Rough figures, taken from calculations and perturbed at random

When interstitial C next to interstitial H in 4H-SiC [P63mc] is calculated with approximate hybrid DFT (HSE06), the binding energy (positive means attraction) for C$_{\mathrm{i}}^{0}$ + H$_{\mathrm{i}}^{-}$ → (C$_{\mathrm{i}}$–H$_{\mathrm{i}}$)$^{-}$ is 1.95 eV. When the S$_{\mathrm{As}}$–Si$_{\mathrm{Ga}}$ center in zinc-blende gallium arsenide [#216] is calculated with approximate hybrid DFT (HSE06), the binding energy (positive means attraction) for S$_{\mathrm{As}}^{+}$ + Si$_{\mathrm{Ga}}^{+}$ + e⁻ → (S$_{\mathrm{As}}$–Si$_{\mathrm{Ga}}$)$^{+}$ is -0.25 eV. When the Zr$_{\mathrm{Al}}$–Zr$_{\mathrm{Al}}$ center in w-aluminum nitride is calculated with approximate hybrid DFT (HSE06), the binding energy (positive means attraction) for Zr$_{\mathrm{Al}}^{-}$ + Zr$_{\mathrm{Al}}^{0}$ → (Zr$_{\mathrm{Al}}$–Zr$_{\mathrm{Al}}$)$^{-}$ is 2.01 eV. When the P$_{\mathrm{Si}}$–Y$_{\mathrm{Hf}}$ center in hafnon (hafnium silicate) is calculated with approximate hybrid DFT (HSE06) (remark: some electrons of P_Si–Y_Hf(-4) may be the host's own; P_Si–Y_Hf(-4) may not be converged; some electrons of P_Si(-3) may be the host's own), the binding energy (positive means attraction) for P$_{\mathrm{Si}}^{3-}$ + Y$_{\mathrm{Hf}}^{-}$ → (P$_{\mathrm{Si}}$–Y$_{\mathrm{Hf}}$)$^{4-}$ is -0.66 eV. We ran approximate hybrid DFT (HSE06) on the La$_{\mathrm{Hf}}$–Y$_{\mathrm{Zr}}$ center in ordered Hf$_{0.5}$Zr$_{0.5}$O$_{2}$ [#7] (atomically ordered alloy) and found that its binding energy (positive means attraction) for Fermi energy at mid-gap is 0.11 eV. When the Mg$_{\mathrm{In}}$–V$_{\mathrm{P}}$ center in zinc-blende indium phosphide is calculated with approximate hybrid DFT (HSE06), the binding energy (positive means attraction) for Mg$_{\mathrm{In}}^{-}$ + V$_{\mathrm{P}}^{3+}$ → (Mg$_{\mathrm{In}}$–V$_{\mathrm{P}}$)$^{2+}$ is 1.02 eV. We ran approximate hybrid DFT (HSE06) on the As$_{\mathrm{Ge}}$–V$_{\mathrm{Ge}}$ center in rutile germanium dioxide (remark: As_Ge–v_Ge can rearrange into a lower defect; v_Ge can rearrange into a lower defect) and found that its binding energy (positive means attraction) for Fermi energy at mid-gap is 1.38 eV. When Lu on Hf's site next to N on O's site in monoclinic HfO2 [P21/c] is calculated with approximate hybrid DFT (HSE06) (remark: the host may rearrange around Lu_Hf–N_O(+4); N_O(+5) may not be converged), the binding energy (positive means attraction) for Lu$_{\mathrm{Hf}}^{-}$ + N$_{\mathrm{O}}^{5+}$ → (Lu$_{\mathrm{Hf}}$–N$_{\mathrm{O}}$)$^{4+}$ is 0.82 eV. We ran approximate hybrid DFT (HSE06) on a vacancy of O next to interstitial H in rutile TiO2 [P42/mnm] (remark: sensitive to the host's soft mode; v_O–H_i(+3) may not be converged) and found that its binding energy (positive means attraction) for Fermi level at the host's own trapped hole's level is -0.17 eV. When the F$_{\mathrm{O}}$–N$_{\mathrm{O}}$ center in zircon-type ZrSiO$_{4}$ is calculated with approximate hybrid DFT (HSE06), the binding energy (positive means attraction) for F$_{\mathrm{O}}^{+}$ + N$_{\mathrm{O}}^{0}$ → (F$_{\mathrm{O}}$–N$_{\mathrm{O}}$)$^{+}$ is -0.07 eV. When the S$_{\mathrm{N}}$–Zn$_{\mathrm{Ga}}$ center in hexagonal gallium nitride is calculated with approximate hybrid DFT (HSE06), the binding energy (positive means attraction) for Fermi energy at the valence band edge is 0.53 eV. We ran approximate hybrid DFT (HSE06) on the C$_{\mathrm{Si}}$–P$_{\mathrm{Ge}}$ center in zinc-blende Si$_{0.5}$Ge$_{0.5}$ (atomically ordered alloy) (remark: C_Si–P_Ge(+1) can rearrange into a lower defect; C_Si(0) can rearrange into a lower defect) and found that its binding energy (positive means attraction) for Fermi energy at the valence band edge is -0.6 eV. We ran approximate hybrid DFT (HSE06) on Sc on Mg's site next to a vacancy of O in MgO [Fm-3m] and found that its binding energy (positive means attraction) for Fermi energy at the valence band edge is -1.21 eV. When the C$_{\mathrm{O}}$–Ge$_{\mathrm{In}}$ center in bixbyite indium oxide [#206] is calculated with approximate hybrid DFT (HSE06), the binding energy (positive means attraction) for C$_{\mathrm{O}}^{2+}$ + Ge$_{\mathrm{In}}^{+}$ → (C$_{\mathrm{O}}$–Ge$_{\mathrm{In}}$)$^{3+}$ is 1.32 eV. We ran approximate hybrid DFT (HSE06) on the Ga$_{\mathrm{Sb}}$–Si$_{\mathrm{Sb}}$ center in gallium antimonide-I and found that its binding energy (positive means attraction) for Ga$_{\mathrm{Sb}}^{2-}$ + Si$_{\mathrm{Sb}}^{-}$ → (Ga$_{\mathrm{Sb}}$–Si$_{\mathrm{Sb}}$)$^{3-}$ is -0.27 eV. When Mg on Ga's site next to Te on P's site in zinc-blende GaP [F-43m] is calculated with approximate hybrid DFT (HSE06), the binding energy (positive means attraction) for Fermi energy at the valence band edge is 0.19 eV. When the C$_{\mathrm{S}}$–N$_{\mathrm{S}}$ center in tungstenite (tungsten disulfide) [#194] is calculated with approximate hybrid DFT (HSE06), the binding energy (positive means attraction) for C$_{\mathrm{S}}^{0}$ + N$_{\mathrm{S}}^{-}$ → (C$_{\mathrm{S}}$–N$_{\mathrm{S}}$)$^{-}$ is 0.79 eV. When Be on C's site next to Si on C's site in C [Fd-3m] is calculated with approximate hybrid DFT (HSE06), the binding energy (positive means attraction) for Fermi energy at mid-gap is 0.58 eV. When the Ca$_{\mathrm{La}}$–Sr$_{\mathrm{La}}$ center in rhombohedral perovskite lanthanum aluminate is calculated with approximate hybrid DFT (HSE06), the binding energy (positive means attraction) for Ca$_{\mathrm{La}}^{+}$ + Sr$_{\mathrm{La}}^{0}$ → (Ca$_{\mathrm{La}}$–Sr$_{\mathrm{La}}$)$^{+}$ is 0.39 eV. We ran approximate hybrid DFT (HSE06) on the O$_{\mathrm{As}}$–Te$_{\mathrm{As}}$ center in B3 aluminum arsenide (remark: the host may rearrange around O_As–Te_As(0)) and found that its binding energy (positive means attraction) for O$_{\mathrm{As}}^{-}$ + Te$_{\mathrm{As}}^{+}$ → (O$_{\mathrm{As}}$–Te$_{\mathrm{As}}$)$^{0}$ is 0.8 eV. We ran approximate hybrid DFT (HSE06) on the N$_{\mathrm{O}}$–V$_{\mathrm{Zn}}$ center in wurtzite zinc oxide [#186] (remark: N_O–v_Zn can rearrange into a lower defect) and found that its binding energy (positive means attraction) for Fermi energy at the conduction band edge is -0.32 eV. When the Ga$_{\mathrm{Si}}$–N$_{\mathrm{O}}$ center in α-quartz silica [#154] is calculated with approximate hybrid DFT (HSE06), the binding energy (positive means attraction) for Ga$_{\mathrm{Si}}^{-}$ + N$_{\mathrm{O}}^{-}$ → (Ga$_{\mathrm{Si}}$–N$_{\mathrm{O}}$)$^{2-}$ is -1.96 eV. We ran approximate hybrid DFT (HSE06) on the C$_{\mathrm{O}}$–Nb$_{\mathrm{Zr}}$ center in monoclinic zirconia and found that its binding energy (positive means attraction) for C$_{\mathrm{O}}^{2-}$ + Nb$_{\mathrm{Zr}}^{0}$ → (C$_{\mathrm{O}}$–Nb$_{\mathrm{Zr}}$)$^{2-}$ is 0.31 eV.